Surrogate-model predictions

## tetragonal CoPt(100)/cubic Ag2O(110) interface
ML-predicted r²SCAN+rVV10 results
remark: this method failed a lab check: work of separation
work of separation (WoS): 3.23 J m-2

## P-3m1 PtSe2(0001) on I4/mmm Ca4As2O(001)
ML-predicted r²SCAN+rVV10 results
remark: this method failed a lab check: work of separation
work of separation (WoS): 0.65 J m-2

## Pm-3m HoMg(100) on P63/mcm Hf5Ge3(10-10)
ML-predicted r²SCAN+rVV10 results
work of separation (WoS): 2.84 J m-2

## hexagonal Li3N(11-20)/trigonal Mg3Nb6O11(10-10) interface
ML-predicted r²SCAN+rVV10 results
work of separation (WoS): 2.74 J m-2

## I4/mmm La2BiO2(103) on F-43m BeTe(110)
ML-predicted r²SCAN+rVV10 results
remark: this method failed a lab check: work of separation
work of separation (WoS): 0.75 J m-2

## tetragonal Pt2Si(100)/cubic NdTe(100) interface
ML-predicted r²SCAN+rVV10 results
work of separation (WoS): 1.85 J m-2

## cubic RbBr(100)/orthorhombic InGaN2(010) [wurtzite (10-10)] interface
ML-predicted r²SCAN+rVV10 results
work of separation (WoS): 0.45 J m-2

## C2/m Nb6C5(11-1) on Fm-3m Pt(110)
ML-predicted r²SCAN+rVV10 results
work of separation (WoS): 4.83 J m-2

## Os(0001) on Sr2TiO4(001) (K2NiF4 structure)
ML-predicted r²SCAN+rVV10 results
remark: this method failed a lab check: a work of adhesion's change between two substrates
interfacial cleavage energy: 0.84 J m-2

## trigonal Sc2C(0001)/cubic Cr(110) interface
ML-predicted r²SCAN+rVV10 results
work of separation (WoS): 2.84 J m-2

## Pnma PdSi(101) on Pm-3m RuAl(110)
ML-predicted r²SCAN+rVV10 results
work of separation (WoS): 3.68 J m-2

## interface between AgMg(110) and fluorite-structured NiSi2(110)
ML-predicted r²SCAN+rVV10 results
remark: this method has passed no lab check, and failed one on pairs that react
interfacial cleavage energy: 1.97 J m-2

## orthorhombic MoGe2(001)/cubic LiGa(100) interface
ML-predicted r²SCAN+rVV10 results
work of separation (WoS): 2.47 J m-2

## Pm-3m HoTl(100) on F-43m InAs(110)
ML-predicted r²SCAN+rVV10 results
remark: this method failed a lab check: work of separation
work of separation (WoS): 1.99 J m-2

## cubic VIr3(110)/cubic V3Si(110) interface
ML-predicted r²SCAN+rVV10 results
work of separation (WoS): 7.01 J m-2

## tetragonal WB(112)/hexagonal Y5Si3(10-10) interface
ML-predicted r²SCAN+rVV10 results
work of separation (WoS): 3.36 J m-2

## cubic LaZn(100)/cubic TiIr3(100) interface
ML-predicted r²SCAN+rVV10 results
work of separation (WoS): 4.72 J m-2

## P-421c Pd4S(001) on Fm-3m Rh(100)
ML-predicted r²SCAN+rVV10 results
work of separation (WoS): 4.24 J m-2

## cubic MgAu(100)/tetragonal Ta2B(001) interface
ML-predicted r²SCAN+rVV10 results
work of separation (WoS): 3.13 J m-2

## cubic ScAs(100)/cubic Mo3Si(100) interface
ML-predicted r²SCAN+rVV10 results
work of separation (WoS): 2.08 J m-2

## Cmcm Hf3AlN(010) on Fm-3m Co(111)
ML-predicted r²SCAN+rVV10 results
work of separation (WoS): 4.43 J m-2

## cubic ScF3(110)/cubic RbMnF3(100) interface
ML-predicted r²SCAN+rVV10 results
work of separation (WoS): 0.88 J m-2

## orthorhombic TiSi(001)/cubic CoSi2(110) interface
ML-predicted r²SCAN+rVV10 results
work of separation (WoS): 2.8 J m-2

## Pm-3m FeCo(110) on P-3m1 Nd2O3(01-11)
ML-predicted r²SCAN+rVV10 results
remark: this method failed a lab check: work of separation
work of separation (WoS): 1.59 J m-2

## tetragonal Pt2Si(101)/InSe(0001) (P63/mmc) interface
ML-predicted r²SCAN+rVV10 results
remark: this method failed a lab check: work of separation
work of separation (WoS): 0.96 J m-2

## orthorhombic Pd3S(110)/cubic Pb(100) interface
ML-predicted r²SCAN+rVV10 results
work of separation (WoS): 2.12 J m-2

## R-3m As(0001) on Pnnm RuSb2(110)
ML-predicted r²SCAN+rVV10 results
remark: this method failed a lab check: work of separation
work of separation (WoS): 0.44 J m-2

## rhombohedral PtCoO2(0001)/cubic LaB6(111) interface
ML-predicted r²SCAN+rVV10 results
work of separation (WoS): 4.87 J m-2

## interface between La(001) and C(111) (diamond type)
ML-predicted r²SCAN+rVV10 results
remark: this method failed its lab check
interfacial cleavage energy: 1.73 J m-2

## cubic LaMg3(100)/tetragonal Ca4Bi2O(001) interface
ML-predicted r²SCAN+rVV10 results
remark: this method failed a lab check: work of separation
work of separation (WoS): 0.77 J m-2

## cubic TmIn3(110)/cubic Po(100) interface
ML-predicted r²SCAN+rVV10 results
work of separation (WoS): 1.33 J m-2

## cubic Al(100)/cubic ZnSe(110) interface
ML-predicted r²SCAN+rVV10 results
remark: this method failed a lab check: work of separation
work of separation (WoS): 0.7 J m-2